Provenance: each value below was estimated by a machine-learned model emulating the named method, and none was calculated or measured. Some random noise has been added.

We report the estimated r2SCAN interfacial segregation energy (energy at the preferred interface site, taking the semiconductor interior as zero) for an interstitial Au atom at the Ge(110) face beneath a layer of VGe2 (CrSi2 type) (remark: an idealized interface) as -2.9 eV.
Result for the As-on-Ge substitution at the interface that Ge(001) forms with amorphous Ho0.7Si0.3O1.41N0.16 (remark: an idealized interface; a learned potential made the glass), estimated r2SCAN level, segregation energy per dopant atom: -0.5 eV.
Result for the VRh3/Si(111) heterointerface hosting Ga at a site normally held by Si (remark: an idealized interface), estimated r2SCAN level, energy of segregation (dopant at the optimal interface site minus dopant in the semiconductor): -0.79 eV.
Within estimated HSE06, the binding energy of the added interstitial for the defect in Ge made by adding interstitial Na to a single B2V defect (remark: all defects neutral) comes to 2.7 eV.
The table lists the estimated r2SCAN+rVV10 interfacial work of separation (both surfaces relaxed, impurity retained by the one that binds it more strongly) for Nb(110) on baddeleyite-type HfO2(-111) with Ti at a coverage of 1 ML between them (remark: this method failed a lab check: a work of adhesion's change between two substrates) as 2.6 J/m².
